Estimates, from a fitted model

Each compound, then its ML-estimated bandgap [electron volts]
ZnCu3Se2Cl4: 2.3
Gd6ZnMoO13: 3.2
P63mc Ba0.19Hg0.81S: 1.6
Hf0.8BeSi0.2N2: 3.4
Mn3Bi6Se10I: 0.62
ZrO0.77Se1.23: 1.8
SmZnPS: 1.8
PbBi1.8Si0.2Te4: 0.21